Estimates, from a fitted model

# ML-estimated band gap [electron-volts]; ML-estimated volume per atom V₀ [Å³]
Al2YbP3 | 1.37, 20.4
Ba1.88Sr0.12MgB2O6 [C2/m] | 6.62, 12.48
CsCa0.99La0.01Cl3 [Pm-3m] | 8.25, 31.7
Ti3SnF16 | 5.38, 13.55
K2TeSe2 | 1.40, 32.8
LuAg0.97Cu0.03O2 | 3.66, 15.44
CuIn0.6Al0.4Se2 | 1.50, 23.1
Al0.95CdHPb0.05O3 [P-6] | 4.07, 10.52
Cd0.1Ga0.9Sb0.8Te0.2 | 0.84, 28.9
C6OBr4 | 2.23, 19.31
BaSc0.05Y1.95NiO5 [Immm] | 2.30, 13.60
Sb2SeO2 [R-3m] | 1.26, 17.98
VYTe3 | 0.14, 27.2
FeLiAs2O7 | 2.50, 11.86
Pb0.94Cu0.06O2 | 1.87, 13.85
Ag2SnAs2S6 | 1.80, 22.1
CuInBaS3 | 2.24, 23.4
Cu1.9Ni0.1O | 2.39, 12.68
Bi1.13Sb0.87YO4Cl | 2.25, 16.29
Ba8.007Ge2.043Bi5.0079In2.9411Se24 | 1.32, 29.8
Na2MnGe2Se5.76S0.24 | 1.98, 26.4
NiS1.67Se0.33 | 0.35, 15.87
KPPbO4 | 4.45, 15.51
Li0.95Na0.05CrW2O8 | 2.54, 10.85
Au2CoS2 | 0.80, 17.46
Na2.4K0.6SrB5O10 | 4.24, 12.06
CeSb2S4 | 1.17, 24.6
Al2SnO3F2 | 4.27, 11.76
Zn4Rb10Ge4S17 | 3.30, 28.0
RbP2I3O13 | 4.02, 15.27
In0.92Ga1.08O3 | 3.45, 11.37
Ag2PbI4 | 2.15, 35.5